Values estimated by a neural network for materials that may not exist (not simulated directly)

[ML-r2SCAN+rVV10] amorphous Si62B28Al10 oxynitride with 64% N (remark: a learned potential made the glass): formation energy = -1.62 eV/atom
[ML-r2SCAN] tetragonal KReO₄ (space group I4₁/a) (remark: without LO-TO splitting): top optical phonon = 990 cm-1
[ML-r2SCAN+rVV10] C2/m As2Te3(001) on F-43m ErNiSb(110) (remark: this method failed a lab check): work of separation = 1.41 J/m²
[ML-r2SCAN] Ca3ZnCoF13 (space group Imma) (remark: without LO-TO splitting): top optical phonon = 637 cm-1
[ML-r2SCAN] film of Lu₃Ga on alumina (remark: a learned potential made the glass; this method failed a lab check): effective work function = 3.41 eV
[ML-HSE06] orthorhombic Sr₂FeGaO₅ (space group Pmn2₁): electronic permittivity = 3.72
[ML-r2SCAN+rVV10 with HSE06 band edges] orthorhombic calcium zirconate (010)/orthorhombic strontium yttrium oxide (100) interface, lattice match 2: valence offset (film less substrate) = -0.40 eV
[ML-r2SCAN] monoclinic La₂N₂Te (space group C2/c): hole mass = 0.79 m_e
[ML-r2SCAN with HSE06 band edges] orthorhombic CaMgSi (space group Pnma), Nb_Si (remark: further charges may be stable): transition level above valence band (+1/0) = 0.06 eV
[ML-r2SCAN+rVV10] triclinic Lu₃Nb₃TcPbClO₁₃ (space group P1): hole mass = 7.6 m_e
[ML-r2SCAN+rVV10] a-La₀.₄Zr₀.₃₂Sr₀.₂₈OxNy (N/(N+O) = 0.49) (remark: a learned potential made the glass): formation energy = -2.45 eV/atom
[ML-r2SCAN+rVV10] a-GeO₂-Y₂O₃-SnO₂ (21.5 mol% SnO₂ and 13 mol% Y₂O₃, balance GeO₂) (remark: a learned potential made the glass): density = 5.00 g/cm³
[ML-HSE06 + spin-orbit coupling] junction between InₓGa₁₋ₓAs (x = 0.5625) and AlₓGa₁₋ₓSb (x = 0.0625) on InAs(001) (remark: this method failed a lab check): hole barrier from the first layer into the second = -0.43 eV
[ML-DD-RSH-CAM with spin-orbit coupling] orthorhombic Mg₂BeS₃ (space group Cmc2₁): estimated band gap = 5.82 eV
[ML-r2SCAN+D3] amorphous Ge30Se25Te38S7 (remark: a learned potential made the glass): estimated gap without tail states = 1.17 eV
[ML-r2SCAN+rVV10 with HSE06 band edges] interface between zinc(0001) and beryllium aluminate (101): electron barrier = 4.16 eV
[ML-r2SCAN+U] triclinic LaGdCuHfO₆ (space group P-1) (remark: without LO-TO splitting): top optical phonon = 697 cm-1
[ML-r2SCAN] tetragonal MgGa₆Au (space group P4/mmm): shear modulus = 10.3 GPa
[ML-r2SCAN] monoclinic LuBO₃ (space group P2₁/m), temp. 300 K: isotopically pure lattice thermal conductivity = 7.9 W/(m K)
[ML-r2SCAN+U] orthorhombic CrTaS₄ (space group Cmmm): shear modulus = 27.7 GPa
[ML-HSE06] a-Ge₀.₇₈Mg₀.₂₂OxNy (N/(N+O) = 0.18) (remark: a learned potential made the glass): estimated gap with tail states = 3.72 eV
[ML-r2SCAN0] tetragonal NaBa₄Al₂Au₈O₁₈Br₃ (space group P4₂nm): static permittivity = 8.4
[ML-r2SCAN+rVV10] monoclinic Zr₁₂TeS₄ (space group C2/m): bulk modulus = 120 GPa
[ML-r2SCAN+rVV10] a-Si₀.₆₆Ca₀.₃₄OxNy (N/(N+O) = 0.51) (remark: a learned potential made the glass): density = 2.88 g/cm³